Within ML-r²SCAN, quasi-harmonic to first order, Pt7SbSi16 (Fm-3m, cubic) is found to have a mean linear thermal expansion at 300 K by r2SCAN of 8.3 10⁻⁶/K. Within ML-r2SCAN meta-GGA, Al2As3Ga (Cc, monoclinic) is found to have a bulk modulus of 75 GPa. AlKPo2 (I4/mcm, tetragonal) was studied in ML-r²SCAN+rVV10, where its hole mass equals 0.65 m_e. Li7Y11AsP9 (Immm) was studied in ML-r²SCAN, quasi-harmonic to first order, where its mean linear thermal expansion at 300 K by r2SCAN equals 12.4 10⁻⁶/K.